## crystalline TaAuN2 on amorphous ZrO2 with 2 O/nm² between them
ML-r2SCAN meta-GGA results
remark: a learned potential made the glass; this method failed a lab check
EWF: 4.47 eV

## AlNb on HfO₂, with 7 O/nm² at the interface
ML-r2SCAN meta-GGA results
remark: a learned potential made the glass; this method failed a lab check
EWF: 3.78 eV

## Lu₃Ta on HfSiO₄
ML-r2SCAN meta-GGA results
remark: a learned potential made the glass; this method failed a lab check
EWF: 3.71 eV

## crystalline V₃HfN₄ on Al₂O₃
ML-r2SCAN meta-GGA results
remark: a learned potential made the glass; this method failed a lab check
EWF: 3.48 eV

## crystalline Ni₃Al on ZrO₂
ML-r2SCAN meta-GGA results
remark: a learned potential made the glass; this method failed a lab check
EWF: 4.25 eV

## Y₃Be on HfO₂
ML-r2SCAN meta-GGA results
remark: a learned potential made the glass; this method failed a lab check
EWF: 3.30 eV

## crystalline Ta₃NbC₄ on Al₂O₃
ML-r2SCAN meta-GGA results
remark: a learned potential made the glass; this method failed a lab check
EWF: 3.88 eV

## crystalline Zr3TaC4 on amorphous HfO2 with 7 O/nm² between them
ML-r2SCAN meta-GGA results
remark: a learned potential made the glass; this method failed a lab check
EWF: 3.72 eV

## largely disordered NiPb on HfO₂
ML-r2SCAN meta-GGA results
remark: a learned potential made the glass; this method failed a lab check
EWF: 4.18 eV

## RuPb on SiO₂
ML-r2SCAN meta-GGA results
remark: a learned potential made the glass; this method failed a lab check
EWF: 3.95 eV

## AuRh on ZrO₂
ML-r2SCAN meta-GGA results
remark: a learned potential made the glass; this method failed a lab check
EWF: 4.88 eV

## OsCa on amorphous ZrO2
ML-r2SCAN meta-GGA results
remark: a learned potential made the glass; this method failed a lab check
EWF: 3.57 eV

## NbBa on HfO₂
ML-r2SCAN meta-GGA results
remark: a learned potential made the glass; this method failed a lab check
EWF: 3.25 eV

## crystalline Ti₃Au on Al₂O₃
ML-r2SCAN meta-GGA results
remark: a learned potential made the glass; this method failed a lab check
EWF: 3.85 eV

## AuBe on Al₂O₃
ML-r2SCAN meta-GGA results
remark: a learned potential made the glass; this method failed a lab check
EWF: 4.06 eV

## crystalline Nb₃Ag on ZrO₂
ML-r2SCAN meta-GGA results
remark: a learned potential made the glass; this method failed a lab check
EWF: 3.70 eV

## largely disordered Tc₃Zr on HfO₂
ML-r2SCAN meta-GGA results
remark: a learned potential made the glass; this method failed a lab check
EWF: 3.93 eV

## largely disordered PdTi on Al₂O₃, with 4.5 O/nm² at the interface
ML-r2SCAN meta-GGA results
remark: a learned potential made the glass; this method failed a lab check
EWF: 4.14 eV

## Tc₃Pt on Al₂O₃
ML-r2SCAN meta-GGA results
remark: a learned potential made the glass; this method failed a lab check
EWF: 4.53 eV

## Rh₃Au on HfSiO₄
ML-r2SCAN meta-GGA results
remark: a learned potential made the glass; this method failed a lab check
EWF: 5.05 eV

## crystalline WZrAu₂ on Al₂O₃
ML-r2SCAN meta-GGA results
remark: a learned potential made the glass; this method failed a lab check
EWF: 4.30 eV

## GaPt on ZrO₂
ML-r2SCAN meta-GGA results
remark: a learned potential made the glass; this method failed a lab check
EWF: 4.20 eV

## VHf on amorphous ZrO2
ML-r2SCAN meta-GGA results
remark: a learned potential made the glass; this method failed a lab check
EWF: 3.73 eV

## Tc3Al on amorphous Al2O3
ML-r2SCAN meta-GGA results
remark: a learned potential made the glass; this method failed a lab check
EWF: 4.08 eV